Properties predicted by machine learning for real and hypothetical materials

amorphous Ge37In4Se59
functional: ML-r2SCAN+rVV10
remark: a learned potential made the glass
energy of formation ΔE_f: -0.2 eV atom⁻¹

Ti3VGe2C2 [Pmmm], Ge and C on each other's sites, charge: 0
functional: ML-r²SCAN
energy cost of swapping two nearby atoms: 3.4 eV